{"formula": "As3Ir4Zn4", "sg": "I-43m", "xc": "ML-DFT-r2SCAN", "T_Debye [K]": 268}
{"formula": "Al5P3Se3", "sg": "Cm", "xc": "ML-r2SCAN+rVV10", "Young's modulus [GPa]": 91}
{"formula": "RbCaF3(100)/trigonal La2O3(0001)", "xc": "ML-r2SCAN+rVV10", "dipole-induced potential shift at the interface [eV]": -1.30}
{"formula": "Ge35Te11S54 glass (at.%)", "xc": "ML-r2SCAN+rVV10", "remark": "a learned potential made the glass", "bond length averaged over all bonds [angstrom]": 2.304}